Surrogate-model predictions

Calculations on Na_Hf-Y_Hf in monoclinic HfO2 with ML-predicted HSE06 hybrid DFT yield a pair binding energy for neutral defects (positive if bound) of 0.89 eV. With ML-predicted HSE06 hybrid DFT, we obtain for S_N-Y_Ga in wurtzite GaN (P6_3mc) a pair binding energy for neutral defects (positive if bound) of -0.15 eV.